Machine-learning estimates, not calculations

{"formula": "4H-carborundum", "sg": "P6_3mc, hexagonal", "case": "interstitial Ni (Ni(i)) diffusion, q=+2", "xc": "ML-estimated DFT (r2SCAN)", "migration barrier [eV]": 2.38}
{"formula": "HfO2", "sg": "Pca21", "case": "Cr migration by the interstitial mechanism, polar orthorhombic, charge +2", "xc": "ML-predicted DFT (r2SCAN)", "migration barrier [eV]": 2.65}
{"formula": "cuprite red copper oxide", "sg": "Pn-3m, cubic", "case": "interstitial Zr (Zr(i)) diffusion, q=+4", "xc": "ML-predicted DFT (r2SCAN)", "migration barrier [eV]": 1}
{"formula": "SnO", "sg": "P4/nmm", "case": "Ag migration by the interstitial mechanism, tetragonal, charge +2", "xc": "estimated DFT (r2SCAN)", "migration barrier [eV]": 0.6}
{"formula": "ZnS", "sg": "F-43m", "case": "Te migration by the vacancy mechanism, zinc-blende, on S's site, paired with a vacancy of S, charge +2", "xc": "surrogate hybrid DFT (HSE06)", "migration barrier [eV]": 1.95}
{"formula": "elemental silicon", "case": "V(Si)-mediated Co(Si) diffusion, q=+1", "xc": "ML-DFT (r2SCAN)", "migration barrier [eV]": 1.35}
{"formula": "rutile titanium(IV) oxide", "sg": "P4_2/mnm, tetragonal", "case": "interstitial F (F(i)) diffusion, q=-1", "xc": "ML-estimated hybrid DFT (HSE06)", "migration barrier [eV]": 0.57}
{"formula": "corundum aluminum(III) oxide", "sg": "R-3c, rhombohedral", "case": "V(O)-mediated P(O) diffusion, q=-1", "xc": "estimated DFT (r2SCAN)", "migration barrier [eV]": 4.84}
{"formula": "rock-salt zirconium(III) nitride", "sg": "Fm-3m, cubic", "case": "V(Zr)-mediated In(Zr) diffusion", "xc": "ML-estimated DFT (r2SCAN)", "migration barrier [eV]": 3.99}
{"formula": "diamond-cubic carbon", "sg": "Fd-3m, cubic", "case": "interstitial Fe (Fe(i)) diffusion, q=+1", "xc": "ML-estimated DFT (r2SCAN)", "migration barrier [eV]": 1.83}
{"formula": "zinc monoselenide", "case": "V(Zn)-mediated In(Zn) diffusion, q=-1", "xc": "estimated hybrid DFT (HSE06)", "migration barrier [eV]": 1.56}
{"formula": "garnet Y3Al5O12", "sg": "Ia-3d, cubic", "case": "V(O)-mediated As(O) diffusion, q=-1", "xc": "ML-predicted DFT (r2SCAN)", "migration barrier [eV]": 3.63}